Machine-learning estimates, not calculations

With estimated r2SCAN+rVV10, we obtain for an I4/mmm HfH2(101)/P6_222 NbSi2(10-10) junction a work of separation of 2.58 J m-2.